La2Pt2Sn (Fdd2) was studied in ML-r2SCAN+rVV10, where its formation energy from the elements equals -1.18 eV/atom.

Sm2HgPdAu (P-31m) was studied in ML-GGA-PBEsol, where its formation energy from the elements equals -0.72 eV/atom.

Within ML-r2SCAN+U, Ni2ZrO6 (Cc) is found to have a formation energy from the elements of -1.65 eV/atom.

SrCa2ZnSe4 (Cmcm) was studied in ML-r2SCAN+rVV10, where its formation energy from the elements equals -1.92 eV/atom.